A fitted model's guesses for possibly hypothetical materials (not simulated directly).

[ML-r²SCAN] ScNb2Be2 (P4/mbm): elastic modulus c44 = 95.6 GPa
[ML-r²SCAN] Ca2SnO(PO4)2 (C2/c): elastic modulus c44 = 47.0 GPa
[ML-r2SCAN and HSE06] Dy3MnAlS7 (P63, no. 173): elastic modulus c44 = 42.9 GPa
[ML-r²SCAN] Zn7Ga4Si (P-3m1, no. 164): elastic modulus c44 = 20.8 GPa
[ML-r2SCAN+U] Mg6CdFeO8 (Cmmm): elastic modulus c44 = 106.2 GPa
[ML-r²SCAN] UNb3SbS6 (P-3m1): elastic modulus c44 = 27.7 GPa
[ML-r²SCAN] Ba3Ca4Al4 (Immm, no. 71): elastic modulus c44 = 14.3 GPa
[ML-r²SCAN] La4Zn6MgS10 (P-1, no. 2): elastic modulus c44 = 35.7 GPa
[ML-r²SCAN] SrLaCuS3 (Cmcm, no. 63): elastic modulus c44 = 0.8 GPa
[ML-r²SCAN] Sr3AsO (Pmna, no. 53): elastic modulus c44 = 29.2 GPa
[ML-r²SCAN] W4Zn3 (Cm, no. 8): elastic modulus c44 = 112.1 GPa
[ML-r²SCAN] BaRuPtAs2 (I-4m2, no. 119): elastic modulus c44 = 26.9 GPa
[ML-r²SCAN] La4Lu10Mg2SbPd9 (Fm-3m, no. 225): elastic modulus c44 = 26.4 GPa
[ML-r2SCAN+rVV10] platinum sesquisulfide (Cmcm, no. 63): elastic modulus c44 = 10.7 GPa
[ML-r2SCAN+rVV10] K2PdBi (Cmcm, no. 63): elastic modulus c44 = 7.2 GPa
[ML-r²SCAN] La3Y2CuIn3 (P-62m, no. 189): elastic modulus c44 = 36.0 GPa